Estimated by a model fitted to DFT

compound	functional	remark	result
ZnSiN2(010) (Pna2_1) on FeP2(010) (Pnnm)	estimated r2SCAN+rVV10	-	interface separation energy 2.42 J/m^2
NiCl2(0001) (R-3m) on K2O(111) (Fm-3m)	estimated r2SCAN+rVV10	-	interface separation energy 0.33 J/m^2
Ra(110) (Im-3m) on NiB(010) (Cmcm)	estimated r2SCAN+rVV10	-	interface separation energy 1.67 J/m^2
I4/mcm Mo2B(001) on P-6m2 ZrTe(10-10)	estimated r2SCAN+rVV10	-	interface separation energy 2.35 J/m^2
LaH2(111) (Fm-3m) on As2Te3(100) (C2/m)	estimated r2SCAN+rVV10	this method failed a lab check: work of separation	interface separation energy 1.5 J/m^2
Pm-3m LaSn3(110) on P6/mmm YCu5(11-21)	estimated r2SCAN+rVV10	-	interface separation energy 2.25 J/m^2
Zr(0001) bonded to B2O3(01−11)	estimated r2SCAN+rVV10	this method failed a lab check: a work of adhesion's change between two substrates	work of interfacial separation per unit area 1.21 J/m^2
Fe(110) (Im-3m) on Ga2Te5(100) (I4/m)	estimated r2SCAN+rVV10	this method failed a lab check: work of separation	interface separation energy 1.75 J/m^2